Output of a DFT surrogate for possibly hypothetical materials (not calculations).

crystal, method, ideal work of separation (unrelaxed) [J/m^2]
GeSe monolayer/Pd(111) interface, ML-r2SCAN+rVV10, 2.26
monolayer α-In2Se3 (octahedral In down) on Sn(100), ML-r2SCAN+rVV10, 0.46
monolayer WSSe (Se side down) on HfN(100), ML-r2SCAN+rVV10, 0.98
monolayer PdSe2 on 1T-TaS2, ML-r2SCAN+rVV10, 0.29
monolayer PbI2 on Re(0001), ML-r2SCAN+rVV10, 0.68
InSe monolayer/As(0001) interface, ML-r2SCAN+rVV10, 0.23
SnO monolayer/AuAl2(111) interface, ML-r2SCAN+rVV10, 0.81
MoTe2 monolayer/Au(110) interface, ML-r2SCAN+rVV10, 0.91